Neural-network predictions for possibly hypothetical materials (not simulated directly)

crystal, symmetry, method, remark, result
La3Cd2TaO9, P2_1/c, ML-DFT-r2SCAN, -, mean electron mass 0.74 m_e
Ca2Hf3O8, P3, ML-DFT-r2SCAN, -, electronic permittivity by r2SCAN 3.80
single-layer InSe in contact with TaSe2, -, ML-r²SCAN+rVV10, -, unrelaxed work of separation 0.24 J/m²
Sr5Au2O8, I4/mmm, ML-DFT-HSE06, -, estimated band gap 2.82 eV
Si0.90625Sn0.09375/Si0.4375Ge0.46875Sn0.09375 heterojunction grown on Ge(001), -, ML-HSE06+SOC, this method failed a lab check, hole barrier from the first layer into the second -0.21 eV
Pt14SnTe, P4/mmm, ML-DFT-r2SCAN, -, plasma frequency 3.69 eV
Ru9Al2Sn, P4/mmm, ML-DFT-r2SCAN, -, plasma frequency 4.32 eV
Fe2S3, Ia-3, ML-DFT-r2SCAN, without LO-TO splitting, top optical phonon 364 cm-1